{"compound": "tin disulfide (0001)/indium arsenide (110) interface", "method": "ML-r2SCAN+rVV10 with HSE06 band edges", "valence offset (film less substrate) [eV]": -1.8}
{"compound": "amorphous Si82Ta18 oxide", "method": "ML-r²SCAN", "remark": "a learned potential made the glass", "predicted gap with tail states [eV]": 4.4}
{"compound": "cubic pyrochlore calcium pyrotantalate", "method": "ML-r²SCAN", "static dielectric constant": 63}
{"compound": "K₂HfBr₄H₂", "space_group": "C2/m", "method": "ML-r2SCAN+rVV10", "electron effective mass [m_e]": 1.2}
{"compound": "(10-12)-oriented Ca₁₀(PO₄)₆Se surface", "space_group": "P-3", "method": "ML-r²SCAN", "ionization potential [eV]": 4.4}
{"compound": "interface of Al₀.₁₂₅Ga₀.₈₇₅As₀.₈₁₂₅P₀.₁₈₇₅ with Ga₀.₈₁₂₅In₀.₁₈₇₅P (substrate: GaP(001))", "method": "ML-HSE06 with spin–orbit coupling", "remark": "this method failed a lab check", "electron barrier from the first layer into the second [eV]": 0.0}
{"compound": "interface between platinum (111) and dinickel silicide (100)", "method": "ML-r2SCAN+rVV10", "remark": "this method failed a lab check", "work of separation [J/m²]": 3.9}
{"compound": "I-42d AgAlTe2(101) on F-43m YPtSb(110), fit 2", "method": "ML-r2SCAN+rVV10 with HSE06 band edges", "valence offset (film less substrate) [eV]": -1.2}
{"compound": "a-SiO₂/a-HfO₂ interface with Th–Lu oxide interlayer (cation ratio 75:25)", "method": "ML-r²SCAN", "remark": "a learned potential made the glass; this method failed a lab check; the HfO2 is largely crystalline", "threshold shift [V]": -0.33}
{"compound": "strontium copper oxide SrCu₆O₈", "space_group": "Fm-3m", "method": "ML-r²SCAN", "remark": "without LO-TO splitting", "highest zone-center phonon [cm-1]": 590}
{"compound": "interface between cobalt (0001) and B-terminated hafnium diboride (0001)", "method": "ML-r2SCAN+rVV10", "remark": "this method failed a lab check", "work of separation [J/m²]": 5.0}
{"compound": "interface of In₀.₆₈₇₅Ga₀.₃₁₂₅As₀.₇₅P₀.₂₅ with Ga₀.₆₈₇₅In₀.₃₁₂₅As (substrate: AlP(001))", "method": "ML-HSE06 with spin–orbit coupling", "remark": "this method failed a lab check", "hole barrier from the first layer into the second [eV]": 0.0}
{"compound": "yttrium zirconium oxide Y₂ZrO₅", "space_group": "Cm", "method": "ML-r2SCANh", "static dielectric constant": 13}
{"compound": "intermetallic CaAl₅Zn₃Fe₂", "space_group": "C2/m", "method": "ML-r²SCAN", "plasma frequency [eV]": 2.6}
{"compound": "a-SiO₂/a-HfO₂ interface with Gd–Ac oxide interlayer (cation ratio 75:25)", "method": "ML-r²SCAN", "remark": "a learned potential made the glass; this method failed a lab check; the HfO2 is largely crystalline", "threshold shift [V]": -0.50}
{"compound": "interface of Ga₀.₆₈₇₅In₀.₃₁₂₅As with GaSb₀.₅P₀.₅ (substrate: Ge(110))", "method": "ML-HSE06 with spin–orbit coupling", "remark": "this method failed a lab check", "electron barrier from the first layer into the second [eV]": 0.4}